Neither calculated nor measured, every value below is a machine-learned model's estimate of what the named method would find. Some random noise has been added.

Modelling the TiCr2 (relaxed from COD 1525361)/Si(111) interface with Al at an interstitial site (remark: an idealized interface) with ML-estimated DFT-r2SCAN, one finds that the segregation energy (energy change on moving the dopant from inside the semiconductor to its most stable interface site) is about -2.0 eV.
The value we adopt for the ML-estimated DFT-HSE06 pair binding energy (energy cost of separating the pair) for neutral defects of bismuth substituting for oxygen adjacent to cobalt in an interstitial position in cassiterite (tin dioxide) is about 0.4 eV.
The short answer is that the ML-estimated DFT-r2SCAN minimum segregation energy (interface minus semiconductor interior, at the most favourable site) for an interface between NbN and Si(001) containing substitutional C on the Si site (remark: an idealized interface) is about 0.0 eV.
Density functional theory with ML-estimated DFT-HSE06 puts the pairing energy (neutral defects, isolated defects minus complex) for a zirconium–ruthenium defect pair (Zr_i–Ru_i) in C-type yttrium(III) oxide at 2.1 eV.
Based on ML-estimated DFT-r2SCAN, the relaxed work of separation (cost per unit area of detaching the film, with the impurity on the more favourable face) for the Tl(0001)/TaSi2(10-11) (C40 structure) interface with 3.4 S atoms per square nanometre (remark: not checked against measurements) is estimated at about 0.7 J/m2.
For As on Ga's site next to Ge on Zn's site in InGaZnO4 (P2/m, an ordered alloy), we find the ML-estimated DFT-HSE06 binding energy (positive if they attract) (between neutral defects) to be about 1.1 eV.
